Machine-learning estimates for possibly hypothetical materials (not first-principles results)

Task: estimate the ML-r2SCAN+U shifted to the HSE06 gap result for tetragonal ordered Ca₂Ga₁.₂₅Al₀.₇₅O₅ (space group I4/mmm).
Answer: refractive index n in the crystallographic c direction at λ = 589 nm 1.8

Task: estimate the ML-r2SCAN shifted to the HSE06 gap result for RbNi2S3 (space group R-3m).
Answer: refractive index n in the crystallographic c direction at λ = 589 nm 2.8

Task: estimate the ML-r2SCAN+rVV10 shifted to the HSE06 gap result for orthorhombic BiAuKRb (space group Ama2).
Answer: refractive index n in the crystallographic c direction at λ = 589 nm 4.7

Q: What does ML-r2SCAN shifted to the HSE06 gap give for tetragonal TiBeAg₂S₄ (space group I4̄)?
A: The refractive index n in the crystallographic c direction at λ = 589 nm is 3.0.

Task: estimate the ML-r2SCAN shifted to the HSE06 gap result for trigonal CaMg₂SbIr₂O₁₀ (space group P3).
Answer: refractive index n in the crystallographic c direction at λ = 589 nm 2.0

Q: What does ML-r2SCAN shifted to the HSE06 gap give for rhombohedral RhCs₂KF₆ (space group R3̄)?
A: The refractive index n in the crystallographic c direction at λ = 589 nm is 1.6.

Task: estimate the ML-r2SCAN+rVV10 shifted to the HSE06 gap result for trigonal BiSeAt (space group P3m1).
Answer: refractive index n in the crystallographic c direction at λ = 589 nm 4.1

Q: What does ML-r2SCAN+rVV10 shifted to the HSE06 gap give for rhombohedral TiHSeS (space group R3m)?
A: The refractive index n in the crystallographic c direction at λ = 589 nm is 3.3.